Machine-learning estimates, not calculations

[estimated r2SCAN] polar orthorhombic HfO2, Pd interstitial carrying total charge +2: long-range migration barrier = 2.23 eV
[ML-HSE06] 4H-SiC [P63mc], manganese atom at an interstitial site beside a Co_i interstitial: energy gain upon Co_i(0) + Mn_i(0) → Co_i–Mn_i(0) = 1.07 eV
[ML-predicted HSE06] α-Al2O3, Si on the O site paired with a Co_i interstitial: binding energy (positive if they attract) (Fermi level at the valence band's top) = -3.71 eV